compound; space group; system; method; remark; result
Tl3BC3; Imm2; (011) surface; ML-DFT (r2SCAN); -; surface energy 0.22 J/m2
amorphous Cr50P26K24 oxide; -; -; ML-r2SCAN with HSE06's shift; "a learned potential made the glass; this method failed a lab check"; predicted Tauc gap 3.90 eV
SiTe2; I2_12_12_1, No. 24; H interstitial; an ML model of the study of a defect (r2SCAN+rVV10, against HSE06's band edges); further charges may be stable; defect's formation energy in mid-gap, under the growth that favours it 1.47 eV
Sc6MoO12; R-3, No. 148; H interstitial, in the growth that favours it most; ML-r2SCAN with HSE06 band edges; further charges may be stable; formation energy with Fermi level in mid gap -0.09 eV
In0.0625Al0.1875Ga0.75Sb/InxGa1−xAs (x = 0.75) heterostructure, coherently strained to (001)-oriented In0.875Al0.125As; -; -; ML-HSE06 + spin-orbit coupling; this method failed a lab check; electron barrier from the first layer into the second -1.06 eV
Cs4Zn3Cd3Te8; C2/m; -; ML-hybrid DFT (HSE06); -; predicted band gap 2.25 eV
Ni(001) on Pt2Si(100) (ThH2 structure); -; -; ML-r2SCAN+rVV10; this method failed a lab check; work of separation 3.85 J/m²
Co2Si/N-terminated diamond(111) Schottky junction; -; -; ML-r2SCAN with HSE06 band edges; this method failed a lab check; electron barrier 1.30 eV
CaSO4; P213; -; ML-DFT (r2SCAN); -; formation energy -2.29 eV/atom
bilayer SiSb2Te4; -; -; ML-r2SCAN+rVV10; this method failed a lab check; work of separation 0.329 J/m²
HgxZn1−xSe (x = 0.625)/Cd0.375Mg0.625S0.0625Se0.9375 heterostructure, coherently strained to (001)-oriented GaSb; -; -; ML-HSE06 + spin-orbit coupling; this method failed a lab check; electron barrier from the first layer into the second 1.29 eV
Li3Tm2Cu3Os; P-3m1; (0001) surface; ML-RPBE; -; adsorption energy of C by RPBE 2.58 eV